Predictions of a model fitted to DFT for real and hypothetical materials (not simulated directly).

* Cu (Fm-3m), dilute Fe solute: ML-DFT-r2SCAN heat of solution ΔH_sol from the pure element 0.73 eV
* AgMn₂FeO₄ (P6₃/mmc): ML-DFT-r2SCAN low-frequency dielectric constant 15.2